Co3Ge / ML-estimated Poisson's ratio / 0.39
AlH2BaO2F3 / ML-estimated index n / 1.49
NaCaGe3 / ML-estimated modulus of compression / 38.3 GPa
HfHoDyO5 / ML-estimated modulus of compression / 189 GPa
Li5Al0.9Fe0.1O4 / ML-estimated volume per atom / 9.4 Å³
GaPb2 / ML-estimated formation enthalpy / 0.05 eV/atom
BiSr / ML-estimated modulus of compression / 34.2 GPa
IrCd3 / ML-estimated melting point / 1371 kelvins
InCa3P3 / ML-estimated bandgap / 1.4 eV
I4Zr / ML-estimated melting point / 795 kelvins
Hf10K / ML-estimated volume per atom / 23 Å³